Q: What does ML-r2SCAN meta-GGA give for Sr2RhAu3Ge4 (P-4m2)?
A: The average speed of sound is 1.7 km s⁻¹.

Task: estimate the ML-r2SCAN meta-GGA result for Pd2PtTi4 (C2/m, no. 12).
Answer: average speed of sound 2.8 km s⁻¹

Task: estimate the ML-r²SCAN+rVV10 result for La4Se3 (R-3m, no. 166).
Answer: average speed of sound 2.3 km s⁻¹

Task: estimate the ML-r²SCAN+rVV10 result for CdRhSe4 (P2/m, no. 10).
Answer: average speed of sound 2.0 km s⁻¹